Calculated results with some random noise added

monoclinic HfO2, Sc atom occupying a Hf site next to Sn at a Hf site / approximate HSE06 / neutral binding energy -0.53 eV
zinc-blende SiC, nearest-neighbor pair of a vacant carbon site and boron replacing a silicon atom / approximate HSE06 / binding energy of the neutral pair 2.98 eV